Surrogate-model predictions

Sb(0001)/LaInO3(001) | surrogate r²SCAN+rVV10 (remark: this method failed a lab check: a work of adhesion's change between two substrates) | ideal work of separation: 0.49 J/m^2
Im-3m Na(111) on Fmmm Cs2P3(001) | surrogate r²SCAN+rVV10 (remark: this method failed a lab check: work of separation) | ideal work of separation: 0.28 J/m^2
orthorhombic Ag3Sn(100) covered by cubic MgAu(111) | surrogate r²SCAN+rVV10 | ideal work of separation: 1.72 J/m^2
P4/nmm LaOBr(001) on I-42d MgSiAs2(001) | surrogate r²SCAN+rVV10 | ideal work of separation: 0.29 J/m^2
cubic InAs(110) covered by tetragonal MoSi2(101) | surrogate r²SCAN+rVV10 (remark: this method failed a lab check: work of separation) | ideal work of separation: 1.58 J/m^2
hexagonal Mo2GaC(10-12) covered by cubic NdZn(110) | surrogate r²SCAN+rVV10 | ideal work of separation: 2.85 J/m^2
P42/mnm TiO2(100) on Pbca PdS2(001) | surrogate r²SCAN+rVV10 | ideal work of separation: 0.26 J/m^2
tetragonal CaMoO4(001) covered by orthorhombic Sr3SiO(010) | surrogate r²SCAN+rVV10 | ideal work of separation: 1 J/m^2
P4/mmm FePt(001) on Im-3m K(110) | surrogate r²SCAN+rVV10 | ideal work of separation: 1.33 J/m^2
rhombohedral Ti5Al2C3(0001) covered by orthorhombic Mo2C(010) | surrogate r²SCAN+rVV10 | ideal work of separation: 4.72 J/m^2
cubic Mo(111) covered by tetragonal W2B(001) | surrogate r²SCAN+rVV10 | ideal work of separation: 5.47 J/m^2
monoclinic Ni3Sn4(001) covered by tetragonal RuO2(110) | surrogate r²SCAN+rVV10 | ideal work of separation: 1.95 J/m^2
I4/mcm TiSb2(110) on I4/mmm Ba2ZnN2(001) | surrogate r²SCAN+rVV10 (remark: this method failed a lab check: work of separation) | ideal work of separation: 0.98 J/m^2
Ce(001)/Ti-ended Ti3AlC2(0001) | surrogate r²SCAN+rVV10 (remark: this method has passed no lab check, and failed one on pairs that react) | ideal work of separation: 2.82 J/m^2
cubic Au(111) covered by cubic Nb3Au(111) | surrogate r²SCAN+rVV10 | ideal work of separation: 3.47 J/m^2
cubic Nb3Ge(110) covered by orthorhombic Pd7Se4(010) | surrogate r²SCAN+rVV10 | ideal work of separation: 4.52 J/m^2
cubic SrTe(100) covered by cubic Ni(111) | surrogate r²SCAN+rVV10 (remark: this method failed a lab check: work of separation) | ideal work of separation: 1.3 J/m^2
tetragonal ZnF2(100) covered by tetragonal Sn(101) | surrogate r²SCAN+rVV10 (remark: this method failed a lab check: work of separation) | ideal work of separation: 0.42 J/m^2
orthorhombic NdBO3(100) covered by orthorhombic LaBO3(100) | surrogate r²SCAN+rVV10 | ideal work of separation: 2.1 J/m^2
P6/mmm NbB2(0001) on C2/m CoGe(001) | surrogate r²SCAN+rVV10 | ideal work of separation: 4.63 J/m^2
Pm-3m UO3(110) on R-3m CuAlO2(01-12) | surrogate r²SCAN+rVV10 | ideal work of separation: 1.15 J/m^2
Cmcm SrSn(001) on I-42d ZnSnAs2(101) | surrogate r²SCAN+rVV10 (remark: this method failed a lab check: work of separation) | ideal work of separation: 0.95 J/m^2
cubic YMg(100) covered by cubic LaMg3(100) | surrogate r²SCAN+rVV10 | ideal work of separation: 2.24 J/m^2
tetragonal Zr5Te4(100) covered by hexagonal MoN(10-11) | surrogate r²SCAN+rVV10 | ideal work of separation: 1.35 J/m^2